ML-r2SCAN gives a neutral O vacancy in Ti4C3O [R-3m] a change in total supercell magnetisation on introducing a vacancy of 0.001 μ_B.
ML-r²SCAN+rVV10 gives a neutral Te vacancy (V<sub>Te</sub>) in Ba<sub>3</sub>Ca<sub>2</sub>As<sub>2</sub>Te<sub>2</sub> [R-3m, #166] a change in total supercell magnetisation on introducing a vacancy of 0.007 μ_B.
ML-r²SCAN+rVV10 predicts that a neutral Se vacancy (V<sub>Se</sub>) in DyCdAsSe [C2/m, #12] (remark: 4f moments left out) has a change in total supercell magnetisation on introducing a vacancy of 0.000 μ_B.
ML-r2SCAN predicts that a neutral N vacancy in Li2HfN2 [P-3m1] has a change in total supercell magnetisation on introducing a vacancy of 0.001 μ_B.
ML-r²SCAN+rVV10 predicts that a neutral S vacancy (V<sub>S</sub>) in Pb<sub>2</sub>Sb<sub>2</sub>S<sub>5</sub> [Pnma, #62] has a change in total supercell magnetisation on introducing a vacancy of 0.000 μ_B.
ML-r²SCAN+rVV10 gives a neutral S vacancy (V<sub>S</sub>) in LaYAs<sub>2</sub>SeS [P4/nmm, #129] a change in total supercell magnetisation on introducing a vacancy of 0.004 μ_B.
ML-r2SCAN predicts that a neutral Na vacancy (V<sub>Na</sub>) in Na<sub>8</sub>Fe<sub>4</sub>O<sub>11</sub> [P1, #1] has a change in total supercell magnetisation on introducing a vacancy of 0.991 μ_B.
ML-r2SCAN gives a neutral La vacancy (V<sub>La</sub>) in La<sub>2</sub>N<sub>2</sub>O [C2/c, #15] a change in total supercell magnetisation on introducing a vacancy of 0.914 μ_B.
ML-r2SCAN gives a neutral Zn vacancy (V<sub>Zn</sub>) in Zn<sub>3</sub>Al [Pm-3m, #221] a change in total supercell magnetisation on introducing a vacancy of 0.006 μ_B.
ML-r2SCAN gives a neutral Nb vacancy (V<sub>Nb</sub>) in Nb<sub>2</sub>Mg<sub>5</sub> [P4/mbm, #127] a change in total supercell magnetisation on introducing a vacancy of 0.006 μ_B.
ML-r2SCAN predicts that a neutral N vacancy (V<sub>N</sub>) in Y<sub>3</sub>ZrTa<sub>2</sub>N<sub>6</sub> [Cmcm, #63] has a change in total supercell magnetisation on introducing a vacancy of 0.000 μ_B.
ML-r²SCAN+rVV10 predicts that a neutral Te vacancy (V<sub>Te</sub>) in In<sub>2</sub>AlTe<sub>3</sub> [C2/m, #12] has a change in total supercell magnetisation on introducing a vacancy of -0.001 μ_B.
ML-r2SCAN gives a neutral O vacancy (V<sub>O</sub>) in Ga<sub>5</sub>As<sub>3</sub>O<sub>3</sub> [Pmm2, #25] a change in total supercell magnetisation on introducing a vacancy of -0.008 μ_B.
ML-r2SCAN gives a neutral O vacancy (V<sub>O</sub>) in La<sub>3</sub>AlO<sub>6</sub> [Cmc2<sub>1</sub>, #36] a change in total supercell magnetisation on introducing a vacancy of 0.003 μ_B.
ML-r2SCAN gives a neutral In vacancy (V<sub>In</sub>) in Heusler Pd<sub>2</sub>MnIn a change in total supercell magnetisation on introducing a vacancy of 0.514 μ_B.
ML-r2SCAN predicts that a neutral Sn vacancy (V<sub>Sn</sub>) in Hf<sub>3</sub>Au<sub>4</sub>Sn<sub>4</sub> [I-42m, #121] has a change in total supercell magnetisation on introducing a vacancy of 0.000 μ_B.